Properties predicted by machine learning (not simulated directly).

According to ML-r²SCAN+rVV10 with HSE06 band edges, orthorhombic Ba3P4(100) covered by tetragonal NbTe4(110), fit 3 (remark: this method failed a lab check) has a φ_Bn of 0.49 eV.
At the ML-r²SCAN+rVV10 with HSE06 band edges level, the 1L-WSSe (Se side down)/Al(110) interface (remark: this method failed a lab check) shows a φ_Bn of 0.69 eV.
According to ML-r2SCAN, crystalline NbC on amorphous HfO2 (remark: a learned potential made the glass) has a work per unit area to separate the interface without relaxation of 1.63 J/m2.
At the ML-r2SCAN level, a-Zr0.45Hf0.43Te0.12O2 (remark: a learned potential made the glass) shows a zero-frequency dielectric constant of 20.5.
According to ML-r2SCAN, IrFe2TiTaTh [Cmcm, no. 63] has a bulk modulus B of 148 GPa.
At the ML-r²SCAN with HSE06 band edges level, Zr on α-Ga2O3(0001) (remark: this method failed a lab check) shows a φ_Bn of 0.01 eV.
According to an ML model of a dielectric-dependent hybrid + SOC, Ba0.5Sr0.5TiO3/Ca0.5Pb0.5TiO3 on SrSnO3(001) (remark: this method failed a lab check) has a valence band lineup (Ba0.5Sr0.5TiO3 measured from Ca0.5Pb0.5TiO3) of -0.85 eV.
According to ML-r²SCAN+rVV10 with HSE06 band edges, rhombohedral CaCN2(01-12) covered by cubic TiN(100) (remark: this method failed a lab check) has a φ_Bn of 1.61 eV.
At the ML-PBEsol level, CuAl2-type iron digermanide shows an electron-phonon resistivity at 300 K of 43.0 uOhm cm.
According to ML-r²SCAN+U, MoNiSrO6 [P-31c, no. 163] has a bulk modulus B of 110 GPa.
According to ML-r2SCAN, a neutral oxygen vacancy (VO) in SnMnSb2O8 [Cmmm, no. 65] (in the oxygen-rich limit) has a formation energy E_f of 3.30 eV.
According to ML-r2SCAN, Al2Pt6Ba3 [Im-3m, no. 229] has an estimated VBM–CBM gap of 0.00 eV.
According to ML-r²SCAN+rVV10, amorphous Si69Mg25Sr6 oxynitride with 6% N (remark: a learned potential made the glass) has a formation energy of -2.87 eV per atom.
According to an ML model of a dielectric-dependent hybrid + SOC, the SrSn0.75Ti0.25O3/SrZrO3 interface, strained to SrHfO3 (001) (remark: this method failed a lab check) has a valence band lineup (SrSn0.75Ti0.25O3 measured from SrZrO3) of 0.16 eV.
At the ML-r2SCAN level, BaRa2Cd3Cu3Cl12F6 [P-1] shows an E_f of -2.11 eV per atom.
At the ML-r²SCAN with HSE06 band edges level, AuAl2 on top of GaN(10-10) (remark: this method failed a lab check) shows a φ_Bn of 0.84 eV.
According to ML-HSE06, Al8Co3Sn5N9 [P-1] has an estimated VBM–CBM gap of 0.00 eV.
According to ML-r2SCAN, SnFeMn(0001) surface [P-3m1, no. 164] has a work function of 4.36 eV.
According to ML-r2SCAN, a-W0.55Zn0.22Ga0.16Hf0.07O2.25 (remark: a learned potential made the glass) has a zero-frequency dielectric constant of 10.4.
According to ML-r2SCAN, AuCuTe2Se2 [P2/c, no. 13] has a G of 21.4 GPa.
According to ML-HSE06 + SOC, the GaAsP (P content 56.25%)/InGaP (In content 6.25%) interface, strained to Al0.4375Ga0.5625P (001) (remark: this method failed a lab check) has a conduction band lineup (In0.0625Ga0.9375P measured from GaAs0.4375P0.5625) of -0.02 eV.
According to an ML model of a dielectric-dependent hybrid + SOC, the Sr0.5Ca0.5HfO3/AgNbO3 interface, strained to SrZrO3 (001) (remark: this method failed a lab check) has a conduction band lineup (AgNbO3 measured from Sr0.5Ca0.5HfO3) of -2.97 eV.
According to ML-r2SCAN, SrCa2Si6O12N2 [P-3, no. 147] has an optical permittivity ε_opt of 2.88.
According to ML-HSE06, a phosphorus self-interstitial (P_i) in Zn2CuBa2P3 [P63/mmc, no. 194] (remark: further charges may be stable) has an acceptor ionization energy (−/0) of 0.07 eV.
According to ML-r2SCAN, Al2B5 [P63/mmc, no. 194] has a plasma frequency ω_p of 5.84 eV.
At the ML-r²SCAN+rVV10 level, amorphous Si56Ni35Sr9 oxide (remark: a learned potential made the glass) shows a density (d) of 3.19 g/cm³.
According to ML-r²SCAN+U, Mn7Y8GaO24 [P-1, no. 2] has a bulk modulus B of 177 GPa.
According to ML-r²SCAN+rVV10 with HSE06 band edges, In on Cd's site in CdTe [F-43m] (in the growth that favours it most) (remark: further charges may be stable) has a formation energy with the Fermi level at midgap of -0.05 eV.
According to ML-r2SCAN, IrRu4Zr3(0001) surface [R-3m, no. 166] has a work function of 4.13 eV.
At the ML-r²SCAN+rVV10 level, a-B0.82Bi0.18O1.5 (remark: a learned potential made the glass) shows a density (d) of 3.73 g/cm³.
According to ML-r²SCAN+rVV10, Rb2Ti2O [P-3m1, no. 164] has an estimated VBM–CBM gap of 0.00 eV.
According to ML-r2SCAN, Y3CuSnS7 [P63] has an optical permittivity ε_opt of 7.03.